Estimated by a model fitted to DFT

According to surrogate HSE06, W on Zr's site next to interstitial H in monoclinic ZrO2 has a pair binding energy at total charge -3 of 0.11 eV.
According to surrogate HSE06, an I_O substitution next to silicon in place of one hafnium atom in monoclinic HfO2 has a pair binding energy for a Fermi level at the conduction band's bottom of 0.96 eV.
At the ML-predicted r2SCAN level, Cl substituting P and migrating via a P vacancy carrying total charge +3 in zinc-blende InP shows a migration barrier of 2.23 eV.
At the surrogate HSE06 level, a complex of bromine at a selenium site and a V_Se vacancy in 2H-WSe2 (space group P63/mmc) shows a binding energy in the neutral charge state of 0.85 eV.
According to ML-predicted r2SCAN, Te interstitial in the +2 charge state in HfSiO4 (space group I41/amd) (zircon-type) has a kinetic barrier to long-range diffusion of 1.12 eV.
According to ML-estimated HSE06, substitutional arsenic on the oxygen sublattice next to a Mn_i interstitial in bixbyite Sc2O3 (remark: shallow levels aren't counted) has a E_C − ε(+3/+2) of 3.81 eV.
At the ML-estimated HSE06 level, W on the C site next to substitutional W on the Si sublattice in 4H-SiC (remark: shallow levels aren't counted) shows a ε(0/-1) − E_V of 2.8 eV.
According to surrogate HSE06, a complex of cadmium at an yttrium site and substitutional chlorine on the oxygen sublattice in cubic Y2O3 has a pair binding energy (Cd_Y(+1) + Cl_O(+1) → Cd_Y–Cl_O(+2)) of 1.03 eV.
According to surrogate HSE06, the nearest-neighbour pair of an interstitial Na atom and one N atom in place of a host Ge atom in zinc-blende SiGe (an ordered alloy) (remark: shallow levels aren't counted) has a thermodynamic +1/0 level above the valence band of 0.1 eV.
According to ML-estimated HSE06, the +1 state of mobile interstitial Cr in cuprite Cu2O has a rate-limiting migration barrier of 0.65 eV.
At the ML-HSE06 level, C on S's site next to Sn on W's site in bulk 2H-WS2 shows a binding energy (positive if they attract) (between neutral defects) of 0.23 eV.
According to estimated HSE06, Fe on Al's site next to Sc on Al's site in wurtzite AlN has a binding energy of the pair in charge state -1 of 0.16 eV.
At the ML-HSE06 level, one B atom in place of a host Si atom next to the C_N substitutional defect in beta-Si3N4 shows a binding energy (positive if they attract) (B_Si(-1) + C_N(-1) → B_Si–C_N(-2)) of -0.94 eV.
At the ML-r2SCAN level, interstitial gallium diffusion in AlAs (space group F-43m) (zinc-blende, charge +3) shows a migration enthalpy of 1.17 eV.
According to surrogate HSE06, Sr at a site normally held by Si as a nearest neighbour of the O_i defect in α-quartz SiO2 (space group P3221) (remark: shallow levels aren't counted) has a E_C − ε(+2/+1) of 6.79 eV.
According to estimated HSE06, a complex of an In_C substitution and a V_C vacancy in diamond has a binding energy of the pair in charge state +1 of 9.5 eV.
According to estimated r2SCAN, the C_O-V_O pair [-2] in litharge-type SnO has an energy barrier for diffusion (excluding formation) of 2.49 eV.
At the surrogate HSE06 level, interstitial N next to interstitial Ni in wurtzite GaN (remark: shallow levels aren't counted) shows a thermodynamic +1/0 level above the valence band of 1.94 eV.
At the surrogate HSE06 level, a complex of bismuth at a germanium site and a vacancy on the germanium site in germanium shows a pair binding energy for a Fermi level at the conduction band's bottom of 1.75 eV.
At the ML-HSE06 level, the Si-on-Zn substitution paired with an interstitial N atom at nearest-neighbour distance in zinc-blende ZnTe shows a binding energy (positive if they attract) (between neutral defects) of 1.5 eV.
At the ML-HSE06 level, Li on the Al site beside La on the Al site in α-Al2O3 shows a complex binding energy for total charge 0 of 1.46 eV.
At the ML-estimated HSE06 level, a complex of a Cu_Ge substitution and an In_Ge substitution in alpha-quartz GeO2 (space group P3121) shows a stabilization energy of the pair in Cu_Ge(-1) + In_Ge(-1) → Cu_Ge–In_Ge(-2) of -0.1 eV.
According to ML-HSE06, a complex of Ag on the Mg site and an As atom occupying an O site in rock-salt MgO has a binding energy (positive if they attract) (Ag_Mg(0) + As_O(0) → Ag_Mg–As_O(0)) of 1.37 eV.
According to ML-predicted r2SCAN, As in interstitial configuration in charge state 0 in silicon has a migration barrier of 0.26 eV.